Estimated by a model fitted to DFT

With ML-r²SCAN+rVV10, we obtain for a LiZn(100)/RbSmO2(0001) stack (remark: this method failed a lab check: work of separation) a work per unit area to separate the interface into two free surfaces of 0.33 J/m^2.

Calculations on a NiSi(001)/BaMoO3(100) stack with ML-r²SCAN+rVV10 yield a work per unit area to separate the interface into two free surfaces of 2.03 J/m^2.